Surrogate-model predictions

Within estimated r2SCAN+rVV10, the cubic MgAu(111)/tetragonal CoPt(101) interface is found to have a work of separation of 2.65 J/m². scandium(0001) on top of TiAl-terminated Ti3AlN(001) was studied in estimated r2SCAN+rVV10 (remark: this method has passed no lab check, and failed one on pairs that react), where its work of separation equals 3.03 J/m².